Surrogate-model predictions

wurtzite GaN (space group P63mc), interstitial Cr next to interstitial N / ML-HSE / binding energy (positive if bound) for neutral defects 2.22 eV